Machine-learning estimates, not calculations

crystal, theory, work of separation [J/m²]
film of hexagonal Zr (10-10) on monoclinic Nb2Se (001), estimated r2SCAN+rVV10, 2.41